Approximate values: calculated results with some random noise added.

According to approximate r²SCAN+rVV10 with HSE06 band edges, the conduction band step from BaTiO3 to ZnIn2Se4 for rhombohedral BaTiO3 (11-20) with a ZnIn2Se4 (100) overlayer equals about -0.3 eV.
Entry for ScAlN2 (110) [wurtzite (10-10)] with a Sc2O3 (110) overlayer: approximate r²SCAN+rVV10 with HSE06 band edges conduction band step from ScAlN2 to Sc2O3 = 0.09 eV.
Applied to Bi4O7 (010) with a Ge (111) overlayer, approximate r²SCAN+rVV10 with HSE06 band edges gives the conduction band step from Bi4O7 to Ge as about -0.12 eV.
For zinc-blende BN (100) with a tetragonal BaTiO3 (100) overlayer, approximate r²SCAN+rVV10 with HSE06 band edges gives the conduction band step from BN to BaTiO3 as -4.9 eV.
[approximate r²SCAN+rVV10 with HSE06 band edges] The conduction band step from La2O3 to Li2ZrF6 for trigonal La2O3 (0001) with a Li2ZrF6 (10-10) overlayer is about -0.72 eV.
Approximate r²SCAN+rVV10 with HSE06 band edges predicts the conduction band step from Pr2O3 to TiO2 for trigonal Pr2O3 (0001) with a TiO2 (101) (I41/amd) overlayer (remark: 4f levels left out) to be about -2.38 eV.
Here the conduction band step from La2SiO5 to GeO2 for P3121 GeO2(10-11) on P21/c La2SiO5(100) is given by approximate r²SCAN+rVV10 with HSE06 band edges as -2.18 eV.
The approximate r²SCAN+rVV10 with HSE06 band edges conduction band step from AlN to Ca2ZnN2 for I4/mmm Ca2ZnN2(110) on P63mc AlN(10-10) is -3.6 eV.
With exchange and correlation described by approximate r²SCAN+rVV10 with HSE06 band edges, the conduction band step from Cs2TeCl6 to Sr3BiN for Pm-3m Sr3BiN(110) on Fm-3m Cs2TeCl6(110) is 0.92 eV.
In the case of hexagonal Si3N4 (10-10) with a Ca3WO6 (10-1) overlayer, the conduction band step from Si3N4 to Ca3WO6 from approximate r²SCAN+rVV10 with HSE06 band edges is about -3.36 eV.
The approximate r²SCAN+rVV10 with HSE06 band edges value of the conduction band step from Bi2SiO5 to Cu3VS4 for Bi2SiO5 (100) with a Cu3VS4 (100) overlayer is -0.52 eV.
If you need the conduction band step from BAs to PtS2 for BAs (111)B with a PtS2 (0001) overlayer, approximate r²SCAN+rVV10 with HSE06 band edges gives about -1.36 eV.
If you need the conduction band step from La2Hf2O7 to AgI for La2Hf2O7 (110) with an AgI (110) overlayer, approximate r²SCAN+rVV10 with HSE06 band edges gives -1.96 eV.
The approximate r²SCAN+rVV10 with HSE06 band edges prediction for the conduction band step from AlP to SiC2N4 of Pn-3m SiC2N4(110) on F-43m AlP(110) is 1.73 eV.
For ZnAl2Te4 (100) with a cubic CdS (100) overlayer, the approximate r²SCAN+rVV10 with HSE06 band edges conduction band step from ZnAl2Te4 to CdS is -1.16 eV.
